ML-r2SCAN on a learned potential's paths predicts that Ca migration by the interstitial mechanism in Ca2Mn7GaP3 (P6/mmm) (path: the easiest) has a diffusion energy barrier of 0.61 eV.

ML-r2SCAN+rVV10 with HSE06 band edges gives P21/c MoO2(100) on F-43m GaAs(110) (remark: this method failed a lab check) an Ec − EF at the interface of 0.88 eV.

ML-DFT (r2SCAN) gives a (001)-oriented SrPbTiSnS6 surface (P-1) an E_vac − E_VBM of 5.61 eV.

an ML model of the study of adsorption in HSE06+D4 (starting from r2SCAN+rVV10's structures) predicts that the (102) surface of Cd2TeSe (I-42d) has an adsorption energy ΔE_O calculated with HSE06+D4 of 2.31 eV.

ML-DFT (r2SCAN) predicts that a (0001)-oriented Ba2Mn2Zn2CuNi7N5 surface (P-6m2) has an electron work function of 2.17 eV.

ML-hybrid DFT (HSE06) predicts that La on Ba's site in Ba3PbO4 (Pmn21) (remark: further charges may be stable) has a (0/+) charge transition level above the VBM of 3.09 eV.

an ML model of a dielectric-dependent hybrid with spin–orbit coupling gives the junction between K0.5Ag0.5Nb0.5Sb0.5O3 and SrHf0.75Sn0.25O3, strained to SrTiO3 (001) (remark: this method failed a lab check) a conduction band offset (SrHf0.75Sn0.25O3 relative to K0.5Ag0.5Nb0.5Sb0.5O3) of 2.18 eV.

ML-DFT (r2SCAN) gives YScTiO5 (Pbam) (remark: without LO-TO splitting) a highest Γ-point phonon frequency of 824 cm-1.

ML-DFT (r2SCAN) predicts that Sc2Ga6H5CN11 (P2) has an ε_elec from r2SCAN of 4.47.

ML-r2SCAN with HSE06's shift gives a-AlInON (37 at.% Al, 7.6 at.% In, 32.7 at.% O and 22.7 at.% N) (remark: a learned potential made the glass; this method failed a lab check) a predicted optical band gap (Tauc) of 3.37 eV.

ML-DFT (r2SCAN) predicts that Sn2SiN4 (Aem2) has an E_f of -0.22 eV atom⁻¹.

ML-DFT (r2SCAN) predicts that SiGe(110) contacted by YH2 has an interfacial energy of 0.35 J/m^2.

ML-r2SCAN+rVV10 gives K3LiMn2Cu2O8 (Pca21) (temperature: 300) an isotopically pure average lattice thermal conductivity at 300 K (r2SCAN, BTE) of 1.35 W/(m K).

ML-DFT (r2SCAN) gives LiRhPdGa (F-43m) a predicted VBM–CBM gap of 0.00 eV.

ML-DFT (PBEsol) predicts that La5FePb3 (P63/mcm) has a room-temperature resistivity of 221 micro-ohm cm.

ML-DD-RSH-CAM gives a nitrogen atom occupying an oxygen lattice site in Ba2SrTeO6 (R-3) (remark: further charges may be stable) a (-/0) charge transition level above the VBM of 3.78 eV.

ML-DFT (r2SCAN) gives Li2Mg2Si4O11 (P-1) (at 300 K) a monoisotopic lattice thermal conductivity of 2.52 W/(m K).

ML-r2SCAN+rVV10 predicts that a dilute Si solute in Sb (R-3m) has a solution energy E_sol (elemental solute reference) of 0.69 eV.

ML-DFT (r2SCAN) gives Ba3Sr2Ti10Se8S12 (P-3m1) an E_f of -1.78 eV atom⁻¹.

ML-DFT (r2SCAN) gives a (100)-oriented O3Ir surface (Pm-3m) a γ_surf of 0.74 J/m^2.

ML-DFT (r2SCAN) gives a (210)-oriented Li3GdMn3S6 surface (I4/m) an E_vac − E_VBM of 4.92 eV.

ML-hybrid DFT (HSE06) predicts that amorphous lanthanum silicon yttrium oxide (Si/(La+Si+Y) = 0.23, Y/(La+Si+Y) = 0.2) (remark: a learned potential made the glass) has a predicted E_gap (incl. tail states) of 5.22 eV.

ML-r2SCAN+rVV10 predicts that amorphous Ge86Si14 oxide (remark: a learned potential made the glass) has a formation energy E_f of -1.89 eV atom⁻¹.

ML-DFT (r2SCAN) predicts that a (101)-oriented Ni7PdGe8 surface (P-1) has a γ_surf of 1.41 J/m^2.